formula, space group, case, theory, surface formation energy [J m-2]
Ti2Fe2NiC3, "P63/mmc, #194", (10-10) slab, ML-r2SCAN, 2.0
Ba5Sr5Ir4O18, "P321, #150", (10-10) slab, ML-r2SCAN, 1.0